Estimated by a model fitted to DFT

ML-estimated HSE06 run on Al2O3 [R-3c], P migration by the interstitial mechanism, corundum, charge +3 finished: migration barrier = 2.82 eV
estimated r²SCAN run on zinc-blende GaAs, migration of the Si interstitial, doubly negative finished: migration barrier = 0.93 eV
ML-r²SCAN run on zircon-type HfSiO4, migration of the P interstitial, triply positive finished: migration barrier = 2.04 eV
ML-r²SCAN run on α-quartz SiO2, vacancy-mediated Br diffusion on the O sublattice, singly positive finished: migration barrier = 4.73 eV
ML-r²SCAN run on wurtzite BeO, migration of the As interstitial, singly positive finished: migration barrier = 1.24 eV
ML-predicted HSE06 run on tetragonal ZrO2, migration of the He interstitial, net charge 0 finished: migration barrier = 1.27 eV
surrogate HSE06 run on rutile SnO2, vacancy-mediated Lu diffusion on the Sn sublattice, net charge -5 finished: migration barrier = 3.01 eV
surrogate HSE06 run on rhombohedral LaAlO3, migration of the S interstitial, doubly positive finished: migration barrier = 1.71 eV
ML-estimated r²SCAN run on zinc-blende ZnSe, vacancy-mediated C diffusion on the Se sublattice, doubly negative finished: migration barrier = 2.37 eV
ML-predicted r²SCAN run on diamond-cubic C, migration of the Mn interstitial, doubly positive finished: migration barrier = 2.03 eV
estimated r²SCAN run on Y2O3 [Ia-3], Te migration by the vacancy mechanism, bixbyite, on O's site, paired with a vacancy of O, charge 0 finished: migration barrier = 3.06 eV
ML-predicted r²SCAN run on zircon-type ZrSiO4, vacancy-mediated Te diffusion on the O sublattice, net charge 0 finished: migration barrier = 4.32 eV
ML-r²SCAN run on wurtzite GaN, migration of the Ru interstitial, net charge 0 finished: migration barrier = 1.31 eV
ML-HSE06 run on ordered zinc-blende Si0.5Ge0.5, migration of the Y interstitial, singly positive finished: migration barrier = 1.85 eV
ML-estimated r²SCAN run on zinc-blende AlAs, migration of the Re interstitial, net charge 0 finished: migration barrier = 1.29 eV
ML-estimated r²SCAN run on bcc Mo, vacancy-mediated Sc diffusion on the Mo sublattice finished: migration barrier = 1.52 eV
surrogate r²SCAN run on polar orthorhombic HfO2, migration of the N interstitial, triply positive finished: migration barrier = 0.93 eV
surrogate HSE06 run on ordered ferroelectric Hf0.5Zr0.5O2, migration of the Au interstitial, singly positive finished: migration barrier = 1.22 eV
estimated HSE06 run on TiO2 [P42/mnm], Si migration by the interstitial mechanism, rutile, charge 0 finished: migration barrier = 0.9 eV
ML-r²SCAN run on rock-salt MgO, migration of the Ti interstitial, triply positive finished: migration barrier = 1.77 eV
estimated r²SCAN run on MoS2 [P63/mmc], P migration by the interstitial mechanism, bulk 2H, charge +5 finished: migration barrier = 1.73 eV
ML-predicted r²SCAN run on rhombohedral YOF, migration of the Se interstitial, doubly positive finished: migration barrier = 1.54 eV
ML-estimated r²SCAN run on ordered crystalline InGaZnO4, migration of the Mn interstitial, singly positive finished: migration barrier = 0.55 eV
surrogate HSE06 run on wurtzite AlN, vacancy-mediated S diffusion on the N sublattice, net charge 0 finished: migration barrier = 5.15 eV
ML-predicted r²SCAN run on zinc-blende CdTe, migration of the Pd interstitial, singly positive finished: migration barrier = 0.31 eV
ML-predicted r²SCAN run on InP [F-43m], O migration by the interstitial mechanism, zinc-blende, charge -2 finished: migration barrier = 1.79 eV
surrogate r²SCAN run on 4H-SiC, migration of the Ti interstitial, net charge +4 finished: migration barrier = 2.23 eV
ML-r²SCAN run on rhombohedral LiTaO3, migration of the Zr interstitial, doubly positive finished: migration barrier = 2.19 eV
estimated r²SCAN run on diamond-cubic Si, migration of the W interstitial, singly positive finished: migration barrier = 1.74 eV
ML-estimated r²SCAN run on zinc-blende BAs, migration of the Cr interstitial, doubly positive finished: migration barrier = 2.09 eV
surrogate r²SCAN run on hexagonal La2O3, migration of the Pd interstitial, net charge +4 finished: migration barrier = 1.79 eV
surrogate HSE06 run on bixbyite Sc2O3, migration of the S interstitial, doubly negative finished: migration barrier = 1.81 eV